Rough figures, taken from calculations and perturbed at random

approximate HSE06 predicts that the Ba_Hf-W_Hf complex in baddeleyite-type HfO2 (remark: the host may rearrange around Ba_Hf–W_Hf(+2); the host may rearrange around Ba_Hf(0)) has a binding energy for Ba_Hf(0) + W_Hf(+2) → Ba_Hf–W_Hf(+2) of -0.1 eV.